(310)-oriented Zr9Ga2Ge5 surface (space group I4/mcm)
functional: ML-r²SCAN
surface energy γ: 1.85 J m⁻²

(130)-oriented LiNb2S5 surface (space group Cmcm)
functional: ML-r²SCAN
surface energy γ: 0.21 J m⁻²

(110)-oriented VFe4Zn surface (space group F-43m)
functional: ML-r²SCAN
surface energy γ: 2.30 J m⁻²

(0001)-oriented HfSnN2 surface (space group R-3m)
functional: ML-r²SCAN
surface energy γ: 0.16 J m⁻²

(001)-oriented La2SbN surface (space group P4/nmm)
functional: ML-r²SCAN
surface energy γ: 0.37 J m⁻²

(023)-oriented BaGd2O4 surface (space group Cmcm)
functional: ML-r²SCAN
surface energy γ: 0.93 J m⁻²

(121)-oriented Ce3Zn2In4 surface (space group Imma)
functional: ML-r²SCAN
surface energy γ: 0.92 J m⁻²

(112)-oriented NH4I phase III surface
functional: ML-r2SCAN+rVV10
surface energy γ: 0.24 J m⁻²